Machine-learning estimates, not calculations

{"compound": "o-hafnium dioxide", "space_group": "Pca2_1", "system": "pair made of substitutional F on the O site and Ni at an interstitial site", "method": "ML-estimated HSE06 hybrid DFT", "association energy (positive if bound) for (F_O-Ni_i)^{•••} from F_O^{•} + Ni_i^{••} [eV]": -0.33}